| Compound | Symmetry | Method | Maximum longitudinal phonon frequency at the Gamma point [cm^-1] |
|---|---|---|---|
| monoclinic CaCuP4O12 | C2/c | ML-r²SCAN | 1357 |
| Zn2InGaO5 | Imma | ML-r²SCAN | 667 |